Estimated by a model fitted to DFT

Within surrogate HSE06, B on In's site next to Fe on Ga's site in CuAu-I ordered InGaAs2 (P-4m2) (an ordered alloy) is found to have a complex binding energy, B_In(0) + Fe_Ga(-1) → B_In–Fe_Ga(-1) of 0.05 eV.
Zr on the Hf sublattice in the first coordination shell of one Hf atom in an interstitial position in HfO2 (Pca21) was studied in ML-predicted HSE06, where its binding energy (positive if they attract) (Zr_Hf(0) + Hf_i(0) → Zr_Hf–Hf_i(0)) equals 0.27 eV.
Within estimated HSE06, hafnium substituting for gallium paired with lithium on the gallium site in wurtzite GaN is found to have an association energy for Hf_Ga(+1) + Li_Ga(0) → Hf_Ga–Li_Ga(+1) of 0.29 eV.
Within surrogate HSE06, the 1NN complex of Br at a site normally held by Si with substitutional Ru on the Si site in diamond cubic Si (Fd-3m) is found to have a binding energy for E_F pinned at the conduction band's bottom of 1.64 eV.
An empty O lattice site adjacent to the C interstitial in wurtzite ZnO (P63mc) was studied in surrogate HSE06, where its equilibrium binding energy at the valence band's top equals -1.33 eV.
Within ML-HSE06, interstitial Li in the first coordination shell of the Si-on-Ga substitution in zinc-blende GaSb is found to have a complex binding energy for total charge +2 of -0.28 eV.
Within ML-HSE06, a single Mg atom replacing Al immediately neighbouring Sr substituting for Al in 2H-AlN is found to have a stabilization energy of the pair in Mg_Al(-1) + Sr_Al(-1) → Mg_Al–Sr_Al(-2) of -0.52 eV.
The P_O-V_O pair in α-quartz SiO2 was studied in ML-estimated HSE06, where its binding energy (positive if they attract) (P_O(-1) + v_O(0) → P_O–v_O(-1)) equals 0.83 eV.